Surrogate-model predictions

Crystal	Functional	W$_{sep}$ [J/m^2]
SrMg$_{2}$Bi$_{2}$(0001)/Ba$_{2}$ZnN$_{2}$(101) stack	ML-estimated r²SCAN+rVV10	1.04
BeTe(110)/RuGa$_{2}$(111) stack	ML-estimated r²SCAN+rVV10	0.82